# Machine-learning estimates for possibly hypothetical materials (not simulated directly)

ML-r2SCAN + spin-orbit coupling run on CdSnTe2As2P (Cc) finished: Eg (r2SCAN+SOC) = 0.23 eV
ML-DFT-r2SCAN run on Cd2HfF8 (I-42m) finished: DOS effective mass m*_DOS (holes) = 13.4 m0